Within an ML model of a learned potential, amorphous Si26Sb20Se54 is found to have a mass density ρ_m of 3.82 g cm⁻³.
amorphous Si65Al19La16 oxide was studied in an ML model of a learned potential, where its mass density ρ_m equals 2.99 g cm⁻³.
Within an ML model of a learned potential, amorphous Ta-Si-Al-O-N (cation ratio Ta:Si:Al = 39:35:26, N/(N+O) = 0.07) is found to have a mass density ρ_m of 4.46 g cm⁻³.
Within an ML model of a learned potential, amorphous SiAlTaOx (Si:Al:Ta = 54:31:15) is found to have a mass density ρ_m of 3.11 g cm⁻³.